Approximate values from a learned model for materials that may not exist

## BeGeN2 in Pna2_1, Ge-site vacancy
ML-hybrid DFT (HSE06) results
remark: further charges may be stable
transition level above valence band (+1/0): 1.76 eV

## KBeSi3MoAs3 in P2_1, As-site vacancy
ML-r²SCAN with HSE06 band edges results
remark: further charges may be stable
transition level above valence band (+1/0): 0.42 eV

## CaWO4 in I41/a, interstitial H
ML-hybrid DFT (HSE06) results
remark: further charges may be stable
transition level above valence band (+1/0): 4.12 eV

## yttrium aluminum carbide (YAl3C3) in P-31m, Y self-interstitial
ML-r²SCAN with HSE06 band edges results
remark: further charges may be stable
transition level above valence band (+1/0): 0.67 eV